Task: estimate the ML-HSE06 result for Ag on Te's site in InGeTe3 (R-3) (remark: further charges may be stable).
Answer: ε(0/1+) − Ev 0.8 eV

Task: estimate the ML model of the study of a defect (r2SCAN, against HSE06's band edges) result for interstitial H in CdAs2 (P43212) (remark: further charges may be stable).
Answer: mid-gap defect formation energy in the most favourable chemical-potential limit 1.5 eV

Task: estimate the ML-r2SCAN+rVV10 result for a stack of two CoS2 monolayers (remark: this method failed a lab check).
Answer: ideal work of separation 0.71 J/m^2

Task: estimate the ML-r2SCAN result for Lu on ZnO(000-1).
Answer: interfacial energy -7.1 J/m^2

Q: What does ML-r2SCAN give for the La_Mg + Mg_La antisite pair in rhombohedral La3Mg5Si3Ag2Ru (No. 166) (charge: 0)?
A: The formation energy of a pair of neighbouring anti-site defects is 1.4 eV.

Q: What does ML-r2SCAN give for orthorhombic CaMgBeP2 (No. 65)?
A: The high-frequency dielectric constant is 7.9.

Q: What does ML-r2SCAN give for trigonal Ba2InW6 (No. 164)?
A: The modulus of rigidity is 34 GPa.

Q: What does ML-HSE06+SOC give for Ge0.1875Si0.8125/GaSb0.8125As0.1875 grown on InP(110) (remark: this method failed a lab check)?
A: The valence-band offset (Si0.8125Ge0.1875 minus GaAs0.1875Sb0.8125) is -0.5 eV.

Q: What does ML-r2SCAN with HSE06 band edges give for Nb5Si3 on 6H-SiC(000-1) (remark: this method failed a lab check)?
A: The Schottky barrier height for electrons is 1.2 eV.

Q: What does ML-r2SCAN give for a (001) slab of tetragonal HfV2 (No. 98)?
A: The specific surface energy is 2.2 J/m^2.

Q: What does ML-r2SCAN+rVV10 with HSE06 band edges give for a Ti(0001)/KLaO2(0001) Schottky contact (remark: this method failed a lab check)?
A: The Schottky barrier height for electrons is 4.4 eV.

Q: What does ML-r2SCAN+rVV10 give for NbSe2(0001) on ZnTiO3(10-14) (remark: this method failed a lab check)?
A: The work of separation W_sep is 0.4 J/m^2.

Q: What does ML-r2SCAN+rVV10 with HSE06 band edges give for a film of Rh(001) on La-terminated X1 oxyorthosilicate-type La2SiO5(010)?
A: The Schottky barrier height for electrons is 2.9 eV.

Q: What does ML-r2SCAN give for crystalline W3Ba on amorphous Al2O3 with 4.5 O/nm² between them (remark: a learned potential made the glass)?
A: The unrelaxed work of separation is 2.0 J/m^2.

Task: estimate the ML-r2SCAN result for monoclinic LaAg(CO3)2 (No. 15).
Answer: static εr 10

Task: estimate the ML-HSE06 result for the (110) surface of Tl2TeO4 (P42/mbc) (from the bulk band edges).
Answer: ionization energy 5.6 eV